Task: estimate the ML-r2SCAN+U result for Co3OF5 [Cmmm].
Answer: universal anisotropy index A^U 3.3

Task: estimate the ML-r²SCAN result for BaCaPt8Ga2 [P-3m1].
Answer: universal anisotropy index A^U 0.61

Task: estimate the ML-r2SCAN+rVV10 result for TiTaS4 [C2/m].
Answer: universal anisotropy index A^U 4.1

Task: estimate the ML-r²SCAN result for HfRhNi [P-62m].
Answer: universal anisotropy index A^U 0.65

Q: What does ML-r2SCAN+rVV10 give for Ca6PtPd [C2/m]?
A: The universal anisotropy index A^U is 0.62.

Q: What does ML-r2SCAN+U give for eveite (Mn2(AsO4)(OH))?
A: The universal anisotropy index A^U is 0.46.

Q: What does ML-r²SCAN give for La3AlZn2 [P4/mmm]?
A: The universal anisotropy index A^U is 1.13.

Q: What does ML-r²SCAN give for Au4FeS4 [I-42m]?
A: The universal anisotropy index A^U is 1.96.

Q: What does ML-r²SCAN give for CoBeGe3 [Cmcm]?
A: The universal anisotropy index A^U is 0.63.

Task: estimate the ML-r²SCAN result for Mn10Cr2Fe3Co9 [Immm].
Answer: universal anisotropy index A^U 0.54

Task: estimate the ML-r²SCAN result for Mn3InSb5 [P6/mmm].
Answer: universal anisotropy index A^U 1.83

Q: What does ML-r²SCAN give for Re3CoCr4 [R3]?
A: The universal anisotropy index A^U is 0.163.

Q: What does ML-r²SCAN give for Zr6PdPb2Au2O8 [I4mm]?
A: The universal anisotropy index A^U is 2.07.

Q: What does ML-r²SCAN give for Sm2B12Ir2Os3Ru2 [I-4m2]?
A: The universal anisotropy index A^U is 0.128.

Task: estimate the ML-r²SCAN result for W3Ag3Ga8 [Immm].
Answer: universal anisotropy index A^U 0.43

Q: What does ML-r²SCAN give for Sc2TiPd [P4/mmm]?
A: The universal anisotropy index A^U is 0.52.